A fitted model's guesses (not calculations)

Crystal, Symmetry, Method, Estimated bandgap [eV]
AgGaSn2Bi4, P3m1, ML-hybrid DFT (HSE06), 0.00
Sc3RhZn2Sn3, P4/nmm, ML-hybrid DFT (HSE06), 0.00